Crystal, Symmetry, Method, R2SCAN gap without the coupling [eV]
monoclinic B6H6ONCl, P21, ML-r²SCAN, 4.02
RaMg(CO3)2, R-3m, ML-r²SCAN, 4.84
trigonal Ba4V2O9, P-3c1, ML-r²SCAN, 2.38
VO(NO4), Pnma, ML-r²SCAN, 2.08
cubic Fr2KLuI6, Fm-3m, ML-r²SCAN, 4.07
monoclinic CsScAsPO7, C2, ML-r²SCAN, 4.72
monoclinic SrMgZn2Sn2P18, Pm, ML-r²SCAN, 0.73
orthorhombic RbAg6(AlO3)2F, Pnma, ML-r²SCAN, 1.19
Pb5Zr4GeO15, P1, ML-r²SCAN, 3.13
LiBr, Fm-3m, ML-r²SCAN, 5.89
orthorhombic Nb2Mo2Pd4S2O21, Cmce, ML-r²SCAN, 0.84
orthorhombic In4HgI6, Pba2, ML-r²SCAN, 1.56